Estimates, from a fitted model

# ML-estimated bandgap [eV]; ML-estimated Debye temperature [K]; ML-estimated volume per atom [Å³]; ML-estimated formation enthalpy [eV/atom]; ML-estimated relative permittivity
MoCr₃F₁₅: 2.87 353 12.9 -2.8 5.5
Y₂PtS₄O₁₆: 3.06 335 13.7 -2.0 6.5
Ba2Ni3P4O15: 4.42 447 12.2 -2.5 8.6
BaZn2As0.2Sb1.8: 0.05 228 27 -0.63 23.4
MgSm₂H₈: 2.80 454 10.1 -0.52 16.7
Sr₂PdO₈H₈: 2.68 382 9.6 -1.5 9.4
CsCa₀.₉₈Tm₀.₀₂Br₁.₁I₁.₉ (#221): 5.60 133 42 -2.0 7.7
Hg₃BeO₄: 2.37 181 14.2 -1.0 10.4